These calculated values have been blurred a little, so none is exact

m-hafnia, sulfur at the oxygen position neighboring lanthanum at the hafnium position by approximate HSE06 (remark: a level of La_Hf–S_O may be missing) => binding energy (positive if they attract) (between neutral defects) 1.69 eV